These notes report only estimates from a machine-learned model of what the named methods would give, not calculations or measurements. Some random noise has been added.

ML-predicted hybrid DFT (HSE06) predicts the pairing energy for neutral pair from neutral constituents (> 0 is attractive) for the Fe_Al–Bi_O complex in rhombohedral LAO to be 1.3 eV.
The predicted interfacial dopant segregation energy for an interstitial S atom at the junction of AuZn and Ge(001) (remark: an idealized interface), using ML-predicted DFT (r2SCAN), is -2.0 eV.
For a system consisting of Ta(110) deposited over 10.3 atoms/nm² of C on Sc₂O₃(110) (remark: not checked against measurements), the ML-predicted DFT (r2SCAN) impurity-modified work of separation is 0.8 J/m².
For substitutional indium on the silicon site next to gold in an interstitial position in zincblende Si0.5Ge0.5 (atomically ordered alloy), the pairing energy (positive means attraction) for neutral defects at the ML-predicted hybrid DFT (HSE06) level of theory is 0.76 eV.
